Values estimated by a neural network for materials that may not exist (not calculations).

When monoclinic SrTi5O11 [P21/c, monoclinic] is calculated with ML-r2SCANh, the predicted band gap is 4.11 eV.
When Zr6Ag4Pt2Br3Cl21 [P-6m2] is calculated with ML-r2SCAN+rVV10, the shear elastic modulus is 8.0 GPa.